Neural-network predictions for possibly hypothetical materials (not first-principles results).

Ba2CoAg4 intermetallic in I4/mmm | ML-r2SCAN meta-GGA | largest spin moment within a sphere: 2.01 μB
Mn2AsTe in I-42d | ML-r2SCAN meta-GGA | largest spin moment within a sphere: 4.03 μB
YCo2AsN in Cmcm | ML-r2SCAN meta-GGA | largest spin moment within a sphere: 1.13 μB
AlCrB4 in P6/mmm | ML-r2SCAN meta-GGA | largest spin moment within a sphere: 2.14 μB
CrSi2Zn in P4/mmm | ML-r2SCAN meta-GGA | largest spin moment within a sphere: 1.76 μB
Cs4TlLiFe2F12 in R-3m | ML-r2SCAN+U | largest spin moment within a sphere: 4.04 μB
RbUCCl4 in C2/m | ML-r2SCAN+rVV10 | largest spin moment within a sphere: 1.82 μB
lead vanadium fluoride PbVF5 in Immm | ML-r2SCAN+U | largest spin moment within a sphere: 1.54 μB
Zr2TiNb3FePt in P21/m | ML-r2SCAN meta-GGA | largest spin moment within a sphere: 1.75 μB
calcium magnesium copper oxide CaMgCu4O6 in Pmma | ML-r2SCAN+U | largest spin moment within a sphere: 0.62 μB
SmVO3 in C2/c | ML-r2SCAN+U (remark: 4f moments left out) | largest spin moment within a sphere: 1.49 μB
lutetium ruthenium carbide LuRuC in P-3m1 | ML-r2SCAN+rVV10 | largest spin moment within a sphere: 0.16 μB
zinc nickel iron oxide Zn7Ni8FeO16 in P3m1 | ML-r2SCAN+U | largest spin moment within a sphere: 3.44 μB
Sr2VO(AsO4)2 in Cc | ML-r2SCAN+U | largest spin moment within a sphere: 0.76 μB
titanium iridium germanide Ti6IrGe2 in P-62m | ML-r2SCAN meta-GGA | largest spin moment within a sphere: 0.44 μB
Li3CaNi6AuF21 in P2_1/c | ML-r2SCAN meta-GGA | largest spin moment within a sphere: 1.72 μB
InCo7Cu8Pt7Rh in P-1 | ML-r2SCAN meta-GGA | largest spin moment within a sphere: 2.15 μB
strontium cobalt phosphide Sr3CoP3 in P6_3/m | ML-r2SCAN meta-GGA | largest spin moment within a sphere: 1.84 μB
RuSn2Pt9 intermetallic in P4/mmm | ML-r2SCAN meta-GGA | largest spin moment within a sphere: 2.09 μB
magnesium yttrium molybdenum oxide MgYMo2O6 in Pm | ML-r2SCAN+U | largest spin moment within a sphere: 1.53 μB
GeCuO4 in C2/m | ML-r2SCAN+U | largest spin moment within a sphere: 0.67 μB
magnesium manganese lead fluoride MgMnPb2F8 in P-1 | ML-r2SCAN+U | largest spin moment within a sphere: 4.22 μB
Nb4CoSbIr2 in Immm | ML-r2SCAN meta-GGA | largest spin moment within a sphere: 1.58 μB
La2Fe4GaAu3 intermetallic in P3 | ML-r2SCAN meta-GGA | largest spin moment within a sphere: 2.95 μB